Estimated by a model fitted to DFT

tetragonal ZnGa₂Te₄ (100) covered by rhombohedral CuAlO₂ (011̄2) / surrogate r2SCAN+rVV10 / work of interfacial separation 0.33 J/m^2
Im-3m V(110) on R-3m MoB2(01-12) / surrogate r2SCAN+rVV10 / work of interfacial separation 5.48 J/m^2
tetragonal Sn (110) covered by cubic RuAl (111) / surrogate r2SCAN+rVV10 / work of interfacial separation 3.74 J/m^2
cubic InSb (110) covered by B2 NdZn (111) / surrogate r2SCAN+rVV10 (remark: this method failed a lab check: work of separation) / work of interfacial separation 1.83 J/m^2